Estimated by a model fitted to DFT

According to ML-predicted r2SCAN+rVV10, pyrite-type PdAs₂ (110)/rhombohedral CuInO₂ (112̄0) (remark: this method failed a lab check: work of separation) has a work of separation per unit area of 1.15 J m-2.
At the ML-predicted r2SCAN+rVV10 level, tetragonal TiAlN₂ (001) [rock salt (100)]/orthorhombic Sr₃As₄ (110) (remark: this method failed a lab check: work of separation) shows a work of separation per unit area of 0.97 J m-2.
According to ML-predicted r2SCAN+rVV10, orthorhombic YGe₃ (001)/orthorhombic ZrTe₅ (010) has a work of separation per unit area of 0.58 J m-2.
At the ML-predicted r2SCAN+rVV10 level, body-centered cubic Na (100)/sulvanite-type Cu₃TaTe₄ (100) (remark: this method failed a lab check: work of separation) shows a work of separation per unit area of 0.98 J m-2.
According to ML-predicted r2SCAN+rVV10, tetragonal Co₂B (101)/hexagonal Zr₅Ge₃ (0001) has a work of separation per unit area of 3.71 J m-2.
According to ML-predicted r2SCAN+rVV10, cubic TiIr₃ (100)/rhombohedral Sr₂NI (101̄1) (remark: this method failed a lab check: work of separation) has a work of separation per unit area of 1.29 J m-2.
According to ML-predicted r2SCAN+rVV10, tetragonal Fe₂B (101)/orthorhombic Sr₂Sn (001) (remark: this method failed a lab check: work of separation) has a work of separation per unit area of 1.62 J m-2.
At the ML-predicted r2SCAN+rVV10 level, cubic perovskite KMgH₃ (110)/cubic ZrOS (110) shows a work of separation per unit area of 1.27 J m-2.
According to ML-predicted r2SCAN+rVV10, orthorhombic Ru₄Si₃ (010)/body-centered cubic Mo (110) has a work of separation per unit area of 5.07 J m-2.
According to ML-predicted r2SCAN+rVV10, Li (110) on O-terminated PtCoO₂ (0001) (delafossite structure) (remark: this method has passed no lab check, and failed one on pairs that react) has an interface separation energy of 5.16 J m-2.
At the ML-predicted r2SCAN+rVV10 level, R-3c Ni3C(10-14) on F-43m InSb(110) (remark: this method failed a lab check: work of separation) shows a work of separation per unit area of 2.92 J m-2.
At the ML-predicted r2SCAN+rVV10 level, FeSi-type PdGa (110)/tetragonal SnF₄ (001) (remark: this method failed a lab check: work of separation) shows a work of separation per unit area of 0.75 J m-2.
According to ML-predicted r2SCAN+rVV10, hexagonal Co (0001)/cubic PbS (100) (remark: this method failed a lab check: work of separation) has a work of separation per unit area of 1.85 J m-2.
At the ML-predicted r2SCAN+rVV10 level, trigonal Ta₂C (011̄1)/orthorhombic RuB₂ (001) shows a work of separation per unit area of 4.59 J m-2.
At the ML-predicted r2SCAN+rVV10 level, anti-ThCr2Si2-type Gd₂BiO₂ (103)/rhombohedral GeTe (112̄0) (remark: this method failed a lab check: work of separation) shows a work of separation per unit area of 0.73 J m-2.
At the ML-predicted r2SCAN+rVV10 level, hexagonal Mg (0001)/trigonal CaIr₂P₂ (0001) (remark: this method failed a lab check: work of separation) shows a work of separation per unit area of 1.95 J m-2.
According to ML-predicted r2SCAN+rVV10, body-centered cubic Li (100)/hexagonal ScB₂ (101̄1) has a work of separation per unit area of 1.86 J m-2.
At the ML-predicted r2SCAN+rVV10 level, tetragonal CuGaSe₂ (101)/rhombohedral SrCN₂ (112̄0) shows a work of separation per unit area of 0.84 J m-2.
At the ML-predicted r2SCAN+rVV10 level, Ca(111) on Si3N4(10−10) (β-silicon nitride structure) (remark: this method failed its lab check) shows an interface separation energy of 1.9 J m-2.
According to ML-predicted r2SCAN+rVV10, rutile-type IrO₂ (101)/ε-Ni₃N (0001) has a work of separation per unit area of 3.33 J m-2.
According to ML-predicted r2SCAN+rVV10, face-centered cubic Pd (100)/cubic HfN (100) has a work of separation per unit area of 3.79 J m-2.
At the ML-predicted r2SCAN+rVV10 level, hexagonal LaZn₅ (101̄0)/cubic AlAs (110) (remark: this method failed a lab check: work of separation) shows a work of separation per unit area of 1.99 J m-2.
At the ML-predicted r2SCAN+rVV10 level, tetragonal Na₂HgO₂ (001)/cubic SrN₂O₆ (100) shows a work of separation per unit area of 0.28 J m-2.
At the ML-predicted r2SCAN+rVV10 level, P-62m TaN(10-11) on Pnma CaMnO3(010) (remark: this method failed a lab check: work of separation) shows a work of separation per unit area of 2.92 J m-2.
According to ML-predicted r2SCAN+rVV10, Cmcm BaPd(010) on P4/mmm NbIr(101) has a work of separation per unit area of 1.92 J m-2.
At the ML-predicted r2SCAN+rVV10 level, hexagonal HfB₂ (112̄0)/hexagonal Pd₂Ge (101̄0) shows a work of separation per unit area of 3.38 J m-2.
According to ML-predicted r2SCAN+rVV10, Au(001) on PtCoO2(11−20) (delafossite structure) (remark: this method has passed no lab check, and failed one on pairs that react) has an interface separation energy of 1.88 J m-2.
According to ML-predicted r2SCAN+rVV10, tetragonal FeF₂ (101)/cubic BAs (110) has a work of separation per unit area of 1.37 J m-2.
According to ML-predicted r2SCAN+rVV10, Fm-3m Ag(100) on Fm-3m Au(111) has a work of separation per unit area of 2.27 J m-2.
At the ML-predicted r2SCAN+rVV10 level, cubic NbO (100)/cubic RuSe₂ (100) (remark: this method failed a lab check: work of separation) shows a work of separation per unit area of 2.66 J m-2.
At the ML-predicted r2SCAN+rVV10 level, hexagonal Co (101̄0)/3C-Ag (100) shows a work of separation per unit area of 2.49 J m-2.
According to ML-predicted r2SCAN+rVV10, Pm-3n V3Sb(110) on P-62m SrAs(10-10) (remark: this method failed a lab check: work of separation) has a work of separation per unit area of 2.56 J m-2.